Read every value below as a machine-learned estimate of what the stated method would give, not as a calculation or measurement. Some random noise has been added.

The surrogate HSE06 functional places the pair dissociation energy (energy needed to split the neutral pair into isolated neutral defects) for quartz-type GeO2 with one C atom in an interstitial position sitting right next to a vacancy left by a missing O atom at 2.5 eV.
The predicted binding energy for a pair of adjacent defects in ZrO2 comprising Mn at an interstitial site and an extra Na atom between lattice sites (remark: all defects neutral), using surrogate HSE06, is about 0.81 eV.
Modelling a complex of the H-on-O substitution and the W_Zr substitutional defect at nearest-neighbour separation in zircon, ZrSiO4 with surrogate HSE06, one finds that the binding energy (separated minus paired, all defects neutral) is 0.1 eV.
For quartz-type GeO2 with a single Se atom replacing O sitting right next to a single La atom replacing Ge, surrogate HSE06 gives the pair dissociation energy (energy needed to split the neutral pair into isolated neutral defects) as 1.7 eV.
Surrogate HSE06 predicts the binding energy (drop in energy from two distant neutral defects to one neutral pair) for a defect pair in bixbyite Y2O3 with interstitial Al next to an extra Pd atom between lattice sites to be 2.3 eV.
Applied to Cu2O with the Co interstitial sitting right next to a single Sb atom replacing O, surrogate HSE06 gives the neutral binding energy (referenced to the two isolated neutral defects, positive if pairing is favoured) as about 1.26 eV.
The neutral-pair binding energy obtained with surrogate HSE06 for wurtzite AlN with a single Pt interstitial sitting right next to the Zr_Al substitutional defect is 1.3 eV.
Within surrogate HSE06, the neutral-state binding energy for the 1NN complex of Au on the Ga sublattice with one As atom in place of a host P atom in zinc-blende GaP comes to 0.24 eV.
In the case of the nearest-neighbour configuration of an adsorbed Ni atom and the Cl_S substitutional defect in monolayer WS2, the pair dissociation energy (energy needed to split the neutral pair into isolated neutral defects) from surrogate HSE06 is about 1.90 eV.
With the surrogate HSE06 functional, the neutral complex binding energy for monoclinic ZrO2 containing Nb at an interstitial site and a vacant O site as nearest neighbours works out to 1.1 eV.
We consider substitutional Ta on the Al site in the first coordination shell of an interstitial Cr atom in zinc-blende AlAs, for which the surrogate HSE06 neutral-state binding energy is 1.9 eV.
The surrogate HSE06 number for the binding energy (cost of moving the two defects far apart, all species neutral) of the first-neighbour pair formed by Re substituting for Ga and the Ag-on-Ga substitution in zinc-blende GaAs is about 0.55 eV.
For a pair of adjacent defects in bulk hexagonal BN comprising interstitial N and the Hf_B substitutional defect, we find the surrogate HSE06 neutral-state binding energy to be 3.80 eV.
Note on the first-neighbour pair formed by As occupying one W site and one Ag atom in place of a host W atom in bulk 2H-WS2: neutral complex binding energy with surrogate HSE06 is 0.65 eV.
The surrogate HSE06 number for the pairing energy (isolated neutral defects minus neutral pair, positive if bound) of the Ta_i defect captured by a vacancy left by a missing S atom in bulk 2H-WS2 is 2.42 eV.
The table lists the surrogate HSE06 neutral binding energy (referenced to the two isolated neutral defects, positive if pairing is favoured) for a complex of the Sn_Ca substitutional defect and the P-on-F substitution at nearest-neighbour separation in CaF2 (Fm-3m) as 5.3 eV.
